{"compound": "a-Mg20.2Al17.2Si5.6O57.1", "method": "ML-r²SCAN+rVV10", "remark": "a learned potential made the glass", "density (d) [g cm⁻³]": 2.96}
{"compound": "Ir3C/a-Al2O3 gate stack", "method": "ML-DFT (r2SCAN)", "remark": "a learned potential made the glass; this method failed a lab check", "effective workfunction Φ_eff [eV]": 4.90}
{"compound": "amorphous nickel-germanium (26 at.% Ni and 74 at.% Ge)", "method": "ML-DFT (r2SCAN)", "remark": "a learned potential made the glass", "energy of formation [eV per atom]": 0.16}
{"compound": "SbOBr2", "space_group": "C2, monoclinic", "method": "ML-r²SCAN+rVV10", "electron effective mass [m_e]": 0.70}
{"compound": "monolayer HfSe2 on ZrSiSe", "method": "ML-r²SCAN+rVV10", "work of separation without relaxation [J/m^2]": 0.26}
{"compound": "H2YP(001) surface", "space_group": "P-4m2, tetragonal", "method": "ML-DFT (r2SCAN)", "E_surf [J/m^2]": 0.69}
{"compound": "amorphous Al82Zr18 oxynitride with 25% N", "method": "ML-r²SCAN+rVV10", "remark": "a learned potential made the glass", "energy of formation [eV per atom]": -2.78}
{"compound": "Ba0.5Pb0.5SnO3/NaSbO3 on La0.5Bi0.5Al0.25Sc0.75O3(001)", "method": "an ML model of a dielectric-dependent hybrid + SOC", "remark": "this method failed a lab check", "valence band offset ΔEv (positive if lower in NaSbO3) [eV]": 0.85}
{"compound": "amorphous Zn65Zr26Ta9 oxide", "method": "ML-r²SCAN with HSE06's shift", "remark": "a learned potential made the glass; this method failed a lab check", "predicted optical gap E_opt from Tauc extrapolation [eV]": 3.95}
{"compound": "KCdPO4", "space_group": "P21, monoclinic", "method": "ML-hybrid DFT (HSE06)", "predicted band gap Eg [eV]": 4.91}
{"compound": "GaCaS3", "space_group": "P-1, triclinic", "method": "ML-r²SCAN+rVV10", "formation energy [eV per atom]": -1.33}
{"compound": "RbPd4Se2", "space_group": "Cmmm, orthorhombic", "system": "migration of the Rb vacancy, ion charge: 3, path: the easiest", "method": "ML-r²SCAN+rVV10 on a learned potential's paths", "migration energy [eV]": 0.88}